Compound & Space group & Method & Stiffness coefficient c$_{33}$ [GPa] \\
\hline
Pt$_{5}$SbSe$_{3}$ & P-1, No. 2 & ML-r²SCAN & 180 \\
Ba13Ca6Al10Rh2 & P-1 & ML-r²SCAN & 41 \\
Cs4Rb6O15 & Cmm2 & ML-r²SCAN+rVV10 and r²SCAN & 37 \\
Mn3TaO8 & Cc & ML-r²SCAN+U & 228 \\
Mg$_{3}$TaRh$_{4}$ & Pmmm, No. 47 & ML-r²SCAN & 232 \\
Mg$_{6}$Al$_{8}$Cr$_{4}$Ir$_{5}$ & P-42m, No. 111 & ML-r²SCAN & 180 \\
Ni$_{6}$AuGe & P-6m2, No. 187 & ML-r²SCAN & 321 \\
Co$_{3}$Zn$_{2}$B$_{2}$ & Cmmm, No. 65 & ML-r²SCAN & 299 \\
CeAgTePo & P2$_{1}$/c, No. 14 & ML-r²SCAN+rVV10 & 73 \\
Ca$_{4}$Mn$_{3}$O$_{7}$(BO$_{3}$) & Amm2, No. 38 & ML-r²SCAN+U & 229 \\
C$_{12}$H$_{20}$N$_{2}$O & P2$_{1}$, No. 4 & ML-r²SCAN+rVV10 & 19 \\
Y$_{35}$BiMo$_{6}$O$_{72}$ & P1, No. 1 & ML-r²SCAN & 239 \\
B$_{4}$Fe$_{3}$Ru & P4/mmm, No. 123 & ML-r²SCAN & 460 \\
ordered Ti$_{3}$Ge$_{0.5}$Si$_{0.5}$ & P-6m2, No. 187 & ML-r²SCAN & 264 \\
CdAl2Se4 & I-4 & ML-r²SCAN+rVV10 and r²SCAN & 57 \\
TmHf2BeGe2Pt & Pm & ML-r²SCAN & 235 \\